Provenance: each value below was estimated by a machine-learned model emulating the named method, and none was calculated or measured. Some random noise has been added.

Turning to a single antimony atom replacing Ge at the interface that germanium(111) forms with molybdenum disilicide (remark: an idealized interface), the ML-predicted DFT-r2SCAN minimum segregation energy (interface minus semiconductor interior, at the most favourable site) amounts to about -0.6 eV.
For the best-site segregation energy (interface minus semiconductor interior) of the Ni_i defect in the interfacial region of trichromium silicide/SiGe(110) (remark: an idealized interface), ML-predicted DFT-r2SCAN yields -1.8 eV.
At the ML-predicted DFT-r2SCAN level, the energy of segregation (dopant at the optimal interface site minus dopant in the semiconductor) for substitutional selenium at the interface between Ni₅Ga₃ (relaxed from COD 1523251) and silicon(001) (remark: an idealized interface) is -0.9 eV.
Within ML-predicted DFT-r2SCAN, the bulk-to-interface segregation energy for an interstitial molybdenum atom where copper meets silicon(110) (remark: an idealized interface) comes to -1.5 eV.
Turning to tin on the Si sublattice placed at the iridium monosilicide-on-silicon(110) interface (remark: an idealized interface), the ML-predicted DFT-r2SCAN interfacial segregation energy amounts to about -0.39 eV.
Entry for an interstitial hydrogen atom at the interface that SiGe(001) forms with YGe (remark: an idealized interface): ML-predicted DFT-r2SCAN solute segregation energy (energy with the dopant at its preferred interface site less that with it in the semiconductor) = -1.3 eV.
For the iron interstitial placed at the yttrium (hcp)-on-silicon(111) interface (remark: an idealized interface), ML-predicted DFT-r2SCAN gives the bulk-to-interface transfer energy (dopant energy at the best interface site minus that in the semiconductor) as -2.5 eV.
